Q: What does ML-r²SCAN with HSE06 band edges give for a TiN contact to Ge(111) (remark: this method failed a lab check)?
A: The E_c − E_F at the interface is 0.65 eV.

Q: What does ML-r²SCAN with HSE06 band edges give for an IrTe₂ contact to N-terminated diamond(100) (remark: this method failed a lab check)?
A: The E_c − E_F at the interface is 3.33 eV.

Task: estimate the ML-r²SCAN with HSE06 band edges result for a ScRh contact to GaN(0001) (remark: this method failed a lab check).
Answer: E_c − E_F at the interface 0.71 eV

Q: What does ML-r²SCAN with HSE06 band edges give for ZrH on AlN(10-10) (remark: this method failed a lab check)?
A: The E_c − E_F at the interface is 2.34 eV.

Q: What does ML-r²SCAN with HSE06 band edges give for CrB on CdS(0001) (remark: this method failed a lab check)?
A: The E_c − E_F at the interface is -0.09 eV.

Task: estimate the ML-r²SCAN with HSE06 band edges result for a CoSi contact to 4H-SiC(0001̄) (remark: this method failed a lab check).
Answer: E_c − E_F at the interface 1.31 eV

Q: What does ML-r²SCAN with HSE06 band edges give for a ZrZn₂ contact to InP(110) (remark: this method failed a lab check)?
A: The E_c − E_F at the interface is 0.22 eV.

Q: What does ML-r²SCAN with HSE06 band edges give for a CuAl₂ contact to Ge(111) (remark: this method failed a lab check)?
A: The E_c − E_F at the interface is 0.63 eV.

Q: What does ML-r²SCAN with HSE06 band edges give for a Zr₅Si₃ contact to Ge(111) (remark: this method failed a lab check)?
A: The E_c − E_F at the interface is 0.52 eV.

Task: estimate the ML-r²SCAN with HSE06 band edges result for a TiNi₃ contact to H-terminated diamond(100) (remark: this method failed a lab check).
Answer: E_c − E_F at the interface 4.70 eV

Task: estimate the ML-r²SCAN with HSE06 band edges result for a Rh₃Se₈ contact to Si(110) (remark: this method failed a lab check).
Answer: E_c − E_F at the interface 0.37 eV

Q: What does ML-r²SCAN with HSE06 band edges give for a WIr₃ contact to H-terminated diamond(110) (remark: this method failed a lab check)?
A: The E_c − E_F at the interface is 4.90 eV.

Task: estimate the ML-r²SCAN with HSE06 band edges result for a Sc₃In contact to InGaAs₂(001) (remark: this method failed a lab check).
Answer: E_c − E_F at the interface -0.34 eV

Task: estimate the ML-r²SCAN with HSE06 band edges result for an Y₃Si₅ contact to AlGaN₂(0001) (remark: this method failed a lab check).
Answer: E_c − E_F at the interface 1.28 eV

Task: estimate the ML-r²SCAN with HSE06 band edges result for a VSb₂ contact to InGaAs₂(110) (remark: this method failed a lab check).
Answer: E_c − E_F at the interface 0.03 eV

Task: estimate the ML-r²SCAN with HSE06 band edges result for a PdSb₂ contact to InAlP₂(001) (remark: this method failed a lab check).
Answer: E_c − E_F at the interface 1.32 eV

Task: estimate the ML-r²SCAN with HSE06 band edges result for an YIr contact to Si(100) (remark: this method failed a lab check).
Answer: E_c − E_F at the interface 0.22 eV

Task: estimate the ML-r²SCAN with HSE06 band edges result for ErSi on InAlAs2(001) (remark: this method failed a lab check; 4f levels left out).
Answer: E_c − E_F at the interface 0.30 eV

Task: estimate the ML-r²SCAN with HSE06 band edges result for a LaPb₃ contact to β-Ga₂O₃(100) (remark: this method failed a lab check).
Answer: E_c − E_F at the interface 0.20 eV

Q: What does ML-r²SCAN with HSE06 band edges give for an YRh₂ contact to SiGe(110) (remark: this method failed a lab check)?
A: The E_c − E_F at the interface is 0.65 eV.

Q: What does ML-r²SCAN with HSE06 band edges give for a ZrIr₂ contact to ZnO(0001) (remark: this method failed a lab check)?
A: The E_c − E_F at the interface is -0.75 eV.

Q: What does ML-r²SCAN with HSE06 band edges give for Ti2Ga on CdZnTe2(001) (remark: this method failed a lab check)?
A: The E_c − E_F at the interface is 0.75 eV.

Task: estimate the ML-r²SCAN with HSE06 band edges result for a ScAl₃ contact to AlGaAs₂(001) (remark: this method failed a lab check).
Answer: E_c − E_F at the interface 0.68 eV

Task: estimate the ML-r²SCAN with HSE06 band edges result for a CaAl₂ contact to AlN(0001) (remark: this method failed a lab check).
Answer: E_c − E_F at the interface 2.45 eV